# Predictions of a model fitted to DFT for known or invented materials (not simulated directly)

| Crystal | Symmetry | Case | Functional | Remark | Result |
|---|---|---|---|---|---|
| tetragonal Hf2RuGa8 | P4/mmm | - | ML-r²SCAN | - | width of the hyperbolic region 0.000 eV |
| Sr2HfTiAs4 | P2/m | - | ML-r²SCAN | - | predicted fundamental gap including spin–orbit effects 0.00 eV |
| orthorhombic Sr6TeSe4 | Cmcm | - | ML-r2SCAN+rVV10 | - | total magnetic moment per atom 0.030 μB per atom |
| HfP2MoO10 | Pc | - | ML-HSE06 | - | predicted smallest direct band-gap energy Eg,dir 3.83 eV |
| orthorhombic BRhO3 | Pnma | neutral vacant O site (Va_O), O-rich limit | ML-r²SCAN | - | net magnetic moment change Δμ 0.00 Bohr magnetons |
| triclinic NaBiSiO5 | P-1 | - | ML-GW (G0W0@r2SCAN) | - | predicted fundamental gap including spin–orbit effects 3.34 eV |
| rhombohedral Ti2Rh5Ga3 | R-3m | - | ML-r²SCAN | - | E_coh 5.40 eV/atom |
| interface between YPd3 and SiGe (110) | - | - | ML-r2SCAN with HSE06 band edges | this method failed a lab check | Schottky barrier to the valence band 0.31 eV |
| SrLaMg | P3m1 | - | ML-r²SCAN | - | RMS Fermi velocity 2.70 ×10⁵ m/s |
| trigonal Ca4Ni4HgP5 | P31m | - | ML-r²SCAN | - | Im ε_inter at ħω = 1.5 eV 10.3 |
| triclinic Ni4P6O19 | P-1 | - | ML-r²SCAN | - | total integrated IR intensity 22746 km/mol |
| triclinic C16H28Cl6MnO4 | P-1 | - | ML-r2SCAN+rVV10 shifted to the HSE06 gap | - | static electronic birefringence 0.104 |